At the ML-r2SCAN shifted to the HSE06 gap level, Zr₂Zn₂Cu₃O₉ [Fmm2] shows a zero-frequency electronic birefringence Δn(0) of 0.107.

At the ML-r2SCAN+U shifted to the HSE06 gap level, Na2UBrCl6 [P1] shows a zero-frequency electronic birefringence Δn(0) of 0.032.